Predictions of a model fitted to DFT for real and hypothetical materials.

At the ML-r2SCAN+rVV10 with HSE06 band edges level, Pb$_2$ZrTiO$_6$(100) [perovskite (110)] grown on SiC(110) [F-43m] shows a valence band discontinuity ΔE$_v$ (positive if higher in Pb$_2$ZrTiO$_6$) of -1.38 eV.

At the ML-r2SCAN+rVV10 with HSE06 band edges level, K$_2$SnCl$_6$(100) grown on K$_2$O(111) shows a valence band discontinuity ΔE$_v$ (positive if higher in K$_2$SnCl$_6$) of -2.95 eV.

At the ML-r2SCAN+rVV10 with HSE06 band edges level, Cmce LaOS(110) on Pnnm InS(010) shows a valence band discontinuity ΔE$_v$ (positive if higher in LaOS) of 1.37 eV.

According to ML-r2SCAN+rVV10 with HSE06 band edges, Fd-3m Mg2GeO4(110) on C2/m Ga2O3(100) has a valence band discontinuity ΔE$_v$ (positive if higher in Mg$_2$GeO$_4$) of -0.53 eV.